Estimates for ideal, clean interfaces

NiGe(101)/CaIn2P2(0001) stack / surrogate r2SCAN+rVV10 (remark: this method failed a lab check: work of separation) / work per unit area to separate the interface into two free surfaces 2.2 J m⁻²